Estimates for ideal, clean interfaces

[ML-predicted r²SCAN+rVV10] LaAlO3 (110) [Pm-3m]/Cu3VS4 (110) [P-43m]: work of interfacial separation = 1 J m-2
[ML-predicted r²SCAN+rVV10] Pm-3m TmAu(110) on Pm-3m ScPd3(110): work of interfacial separation = 3.36 J m-2
[ML-predicted r²SCAN+rVV10] MnSb (10-10) [P6_3/mmc]/Lu2Ti2O7 (110) [Fd-3m] (remark: this method failed a lab check: work of separation): work of interfacial separation = 0.61 J m-2
[ML-predicted r²SCAN+rVV10] Ta2C (10-10) [P-3m1]/W (100) [Pm-3n]: work of interfacial separation = 6.8 J m-2
[ML-predicted r²SCAN+rVV10] SrCaGe (100) [Pnma]/RuGa2 (010) [Fddd]: work of interfacial separation = 1.7 J m-2
[ML-predicted r²SCAN+rVV10] RuB2 (110) [Pmmn]/KMgF3 (110) [Pm-3m] (remark: this method failed a lab check: work of separation): work of interfacial separation = 1.06 J m-2
[ML-predicted r²SCAN+rVV10] Cu2O (111) [Pn-3m]/Hf2N2S (0001) [P-3m1]: work of interfacial separation = 1.68 J m-2
[ML-predicted r²SCAN+rVV10] R-3m Ba3As2O8(0001) on P63/mmc Na3P(10-10): work of interfacial separation = 0.63 J m-2
[ML-predicted r²SCAN+rVV10] CaAg (010) [Cmcm]/Ti2GaC (0001) [P6_3/mmc]: work of interfacial separation = 2.1 J m-2
[ML-predicted r²SCAN+rVV10] Fe (111) [Im-3m]/Os (0001) [P6_3/mmc]: work of interfacial separation = 4.53 J m-2
[ML-predicted r²SCAN+rVV10] Pt5Se4 (001) [P2_1/c]/ScGe2 (010) [Cmcm]: work of interfacial separation = 2.26 J m-2
[ML-predicted r²SCAN+rVV10] Pm-3m SrTl(110) on Fm-3m Au(111): work of interfacial separation = 2.06 J m-2